{"compound": "NiInAlBr6", "space_group": "P21/m", "method": "ML-r²SCAN", "modulus of rigidity [GPa]": 5.4}
{"compound": "orthorhombic IrSc₃", "space_group": "Cmcm, #63", "method": "ML-r²SCAN", "modulus of rigidity [GPa]": 25.6}
{"compound": "orthorhombic Ca₃Cu₂Pt", "space_group": "Ibam, #72", "method": "ML-r²SCAN", "modulus of rigidity [GPa]": 21.1}
{"compound": "triclinic C₅H₃CuIN₃S", "space_group": "P-1, #2", "method": "ML-r2SCAN+rVV10", "modulus of rigidity [GPa]": 6.3}
{"compound": "tetragonal CFe₆Pt₂", "space_group": "P4/mmm, #123", "method": "ML-r²SCAN", "modulus of rigidity [GPa]": 68}
{"compound": "Hf3Ti3SiAs3C2", "space_group": "R-3m", "method": "ML-r²SCAN", "modulus of rigidity [GPa]": 96}
{"compound": "tetragonal BaGa₂RhZn", "space_group": "P4/mmm, #123", "method": "ML-r²SCAN", "modulus of rigidity [GPa]": 38.7}
{"compound": "trigonal Ge₄O₄Si₈ThY₂", "space_group": "P3m1, #156", "method": "ML-r²SCAN", "modulus of rigidity [GPa]": 62}
{"compound": "triclinic DyScSe₄SiTl", "space_group": "P-1, #2", "method": "ML-r2SCAN+rVV10", "modulus of rigidity [GPa]": 20.9}
{"compound": "triclinic In₂Mg₂Se₅", "space_group": "P1, #1", "method": "ML-r2SCAN+rVV10", "modulus of rigidity [GPa]": 15.5}
{"compound": "orthorhombic Sm₂Tl", "space_group": "Pmmn, #59", "method": "ML-r²SCAN", "modulus of rigidity [GPa]": 24.3}
{"compound": "tetragonal La₂N₂Se₂Zr", "space_group": "I4/mmm, #139", "method": "ML-r²SCAN", "modulus of rigidity [GPa]": 60}
{"compound": "tetragonal Mg₄N₅Th", "space_group": "I4/m, #87", "method": "ML-r²SCAN", "modulus of rigidity [GPa]": 75}
{"compound": "rhombohedral O₃₀Pr₆W₇", "space_group": "R-3, #148", "method": "ML-r2SCAN+U", "modulus of rigidity [GPa]": 59}
{"compound": "monoclinic Fe₄GaMo", "space_group": "C2/m, #12", "method": "ML-r²SCAN", "modulus of rigidity [GPa]": 79}
{"compound": "rhombohedral B₆Ir₁₈Mn₄NbSn₁₆", "space_group": "R32, #155", "method": "ML-r²SCAN", "modulus of rigidity [GPa]": 70}